Estimated by a model fitted to DFT

compound  functional  W_sep [J m⁻²]
monoclinic Nb2Se (100) grown on tetragonal TiGa3 (001)  ML-predicted r²SCAN+rVV10  2.26